Estimated by a model fitted to DFT

When the O$_\text{i}$-Mg$_\text{Zr}$ complex in monoclinic zirconium oxide is calculated with ML-HSE06 hybrid DFT (remark: shallow levels aren't counted), the (+/0) charge transition level below the CBM is 4.21 eV. When diffusion of interstitial Pt in zinc blende boron nitride (doubly positive) is calculated with ML-HSE06 hybrid DFT, the migration barrier is 2.2 eV. When the S$_\text{O}$-Cl$_\text{O}$ complex in wurtzite beryllia is calculated with estimated HSE06 hybrid DFT, the E$_{bind}$ (positive means attraction) for Fermi energy at mid-gap is 0.21 eV. When the H$_\text{i}$-Sc$_\text{Si}$ complex in quartz (silicon dioxide) [P3$_2$21, No. 154] is calculated with surrogate HSE06 hybrid DFT, the E$_{bind}$ (positive means attraction) for Fermi energy at the valence band edge is 0.73 eV. When the O$_\text{i}$-Zn$_\text{Si}$ complex in beta-trisilicon tetranitride [P6$_3$/m, No. 176] is calculated with estimated HSE06 hybrid DFT, the E$_{bind}$ (positive means attraction) for (Zn$_\text{Si}$-O$_\text{i}$)′ from Zn$_\text{Si}$′ + O$_\text{i}^{×}$ is 0.73 eV. When C on O's site next to interstitial Mn in α-quartz GeO2 [P3121] is calculated with ML-predicted HSE06 hybrid DFT, the E$_{bind}$ (positive means attraction) for Fermi level at the host's own trapped hole's level is -1.74 eV. We ran ML-predicted HSE06 hybrid DFT on the Cu$_\text{i}$-Mn$_\text{Ga}$ complex in hexagonal gallium(III) nitride (remark: shallow levels aren't counted) and found that its (2+/+) charge transition level above the VBM is 0.39 eV. We ran ML-predicted HSE06 hybrid DFT on the V$_\text{Al}$-S$_\text{O}$ complex in corundum (aluminium oxide) (remark: shallow levels aren't counted) and found that its (5+/4+) charge transition level above the VBM is 0.08 eV. When the O$_\text{i}$-O$_\text{Hf}$ complex in m-hafnium dioxide is calculated with ML-estimated HSE06 hybrid DFT (remark: shallow levels aren't counted), the (4-/6-) charge transition level above the VBM is 4.81 eV. When diffusion of interstitial Ti in zircon-type hafnium orthosilicate (singly positive) is calculated with ML-estimated HSE06 hybrid DFT, the migration barrier is 0.72 eV. We ran estimated HSE06 hybrid DFT on N on As's site next to interstitial F in zinc-blende GaAs [F-43m] and found that its E$_{bind}$ (positive means attraction) for (N$_\text{As}$-F$_\text{i}$)$^{•}$ from N$_\text{As}^{×}$ + F$_\text{i}^{•}$ is 0.53 eV. We ran ML-predicted HSE06 hybrid DFT on Si on W's site next to Sr on W's site in 2H-WS2 [P63/mmc] (remark: shallow levels aren't counted) and found that its (0/-) charge transition level above the VBM is 0.4 eV. We ran estimated HSE06 hybrid DFT on the V$_\text{In}$-Hf$_\text{In}$ complex in zinc blende indium(III) phosphide [F-43m, No. 216] and found that its E$_{bind}$ (positive means attraction) for (Hf$_\text{In}$-V$_\text{In}$)′ from Hf$_\text{In}^{•}$ + V$_\text{In}$′′ is 0.77 eV. We ran surrogate HSE06 hybrid DFT on the V$_\text{O}$-Fe$_\text{Y}$ complex in cubic yttrium(III) oxide [Ia-3, No. 206] and found that its E$_{bind}$ (positive means attraction) for Fermi energy at mid-gap is 1.05 eV. We ran estimated HSE06 hybrid DFT on Au on Si's site next to Sr on Si's site in diamond cubic Si [Fd-3m] (remark: shallow levels aren't counted) and found that its (0/-) charge transition level above the VBM is 0.67 eV. When Cl on N's site next to Ge on Al's site in wurtzite AlN [P63mc] is calculated with surrogate HSE06 hybrid DFT, the E$_{bind}$ (positive means attraction) for (Cl$_\text{N}$-Ge$_\text{Al}$)′ from Cl$_\text{N}^{×}$ + Ge$_\text{Al}$′ is 1.62 eV.